Learned estimates of DFT results for real and hypothetical materials.

We ran ML-r2SCAN on the Co(Nb) alloy at 750 K and found that its segregation free energy at grain boundaries (ΔF_seg) is -0.5 eV.
When the Ru(Mo) alloy at 600 K is calculated with ML-r2SCAN, the segregation free energy at grain boundaries (ΔF_seg) is -0.2 eV.
When In in Ti at 750 K is calculated with ML-r2SCAN, the segregation free energy at grain boundaries (ΔF_seg) is -0.2 eV.
We ran ML-r2SCAN on Zn in W at 550 K and found that its segregation free energy at grain boundaries (ΔF_seg) is -0.9 eV.
When the W(N) alloy at 750 K is calculated with ML-r2SCAN, the segregation free energy at grain boundaries (ΔF_seg) is -2.8 eV.
We ran ML-r2SCAN on the Ti(Pb) alloy at 900 K and found that its segregation free energy at grain boundaries (ΔF_seg) is -0.3 eV.
We ran ML-r2SCAN on Sc in Au at 650 K and found that its segregation free energy at grain boundaries (ΔF_seg) is -0.2 eV.
We ran ML-r2SCAN on the Rh(Pd) alloy at 550 K and found that its segregation free energy at grain boundaries (ΔF_seg) is -0.2 eV.
We ran ML-r2SCAN on the Pt(Cd) alloy at 400 K and found that its segregation free energy at grain boundaries (ΔF_seg) is -0.2 eV.
When the Ag(Pb) alloy at 800 K is calculated with ML-r2SCAN, the segregation free energy at grain boundaries (ΔF_seg) is -0.3 eV.
When the Mo(Al) alloy at 500 K is calculated with ML-r2SCAN, the segregation free energy at grain boundaries (ΔF_seg) is -0.2 eV.
We ran ML-r2SCAN on the Rh(Li) alloy at 400 K and found that its segregation free energy at grain boundaries (ΔF_seg) is -0.3 eV.
We ran ML-r2SCAN on Cd in Au at 650 K and found that its segregation free energy at grain boundaries (ΔF_seg) is -0.2 eV.
We ran ML-r2SCAN on the Co(Pd) alloy at 450 K and found that its segregation free energy at grain boundaries (ΔF_seg) is -0.3 eV.
We ran ML-r2SCAN on the Ta(Al) alloy at 750 K and found that its segregation free energy at grain boundaries (ΔF_seg) is -0.6 eV.
When the Cu(Tl) alloy at 750 K is calculated with ML-r2SCAN, the segregation free energy at grain boundaries (ΔF_seg) is -0.7 eV.